ML-r²SCAN gives LiCaInS$_{3}$ [P2$_{1}$/m] a hole mass of 1.34 m_e.
ML-r2SCAN, averaged at 300 K, over all directions gives K$_{3}$AcSc$_{3}$WN$_{7}$ [P$\bar{4}$2m] a mean hole mass of 1.52 mₑ.
ML-r2SCAN+rVV10, without spin-orbit coupling, averaged at 300 K, over all directions gives TiVO3 [R-3] a mean hole mass of 5.8 mₑ.
ML-r²SCAN gives K$_{3}$SrGe$_{2}$O$_{9}$ [Cm] a hole mass of 12.6 m_e.
ML-r²SCAN gives BaSO$_{4}$ (barium sulfate) [I$\bar{4}$] a hole mass of 7.5 m_e.
ML-r2SCAN+rVV10 gives MgB$_{2}$H$_{8}$C$_{12}$F$_{8}$ [R3m] a hole mass of 2.27 m_e.
ML-r2SCAN+rVV10 gives C28H20N6 [P-1] a hole mass of 5.8 m_e.
ML-r2SCAN+rVV10 gives HgP$_{2}$H$_{16}$Br$_{3}$N$_{2}$Cl$_{3}$ [R3m] a hole mass of 2.33 m_e.
ML-r2SCAN+U predicts that BiMo$_{2}$F$_{11}$ [Ibam] has a hole mass of 7.6 m_e.
ML-r²SCAN gives LiGaW$_{2}$O$_{8}$ [Cmmm] a hole mass of 2.20 m_e.
ML-r2SCAN+rVV10 gives Na$_{3}$Fe$_{3}$Te$_{2}$Se$_{4}$ [Immm] a hole mass of 0.97 m_e.
ML-r²SCAN predicts that Na$_{2}$O$_{2}$ (sodium peroxide) [Cmce] has a hole mass of 4.6 m_e.
ML-r²SCAN gives CsLu(CO$_{3}$)$_{2}$ [P$\bar{1}$] a hole mass of 6.5 m_e.
ML-r2SCAN+rVV10 gives NaBiMn2S6 [P21] a hole mass of 1.60 m_e.
ML-r2SCAN+rVV10 predicts that C$_{8}$H$_{9}$BO$_{5}$ [P$\bar{6}$m2] has a hole mass of 5.5 m_e.
ML-r2SCAN+rVV10 predicts that CuAu$_{3}$Ga$_{3}$AlTe$_{8}$ [P2] has a hole mass of 0.49 m_e.
ML-r2SCAN+rVV10 gives Sr$_{5}$As$_{2}$OSe [P3m1] a hole mass of 0.66 m_e.
ML-r2SCAN+rVV10 predicts that Cs$_{2}$Ge$_{2}$Se$_{5}$ [C2/c] has a hole mass of 3.9 m_e.
ML-r²SCAN gives NaTi$_{3}$SiF$_{17}$ [Cccm] a hole mass of 14.3 m_e.
ML-r²SCAN gives Ag$_{5}$BiB$_{4}$S$_{10}$ [Cm] a hole mass of 1.40 m_e.
ML-r2SCAN+U predicts that Am2CuTiO6 [R-3] has a hole mass of 4.3 m_e.
ML-r2SCAN, averaged at 300 K, over all directions gives C$_{16}$H$_{10}$O$_{5}$ [Pc] a mean hole mass of 6.8 mₑ.
ML-r²SCAN predicts that PtSi29N40 [P1] has a hole mass of 4.9 m_e.
ML-r2SCAN+rVV10 gives CsSrPS$_{4}$ [P2$_{1}$/m] a hole mass of 1.42 m_e.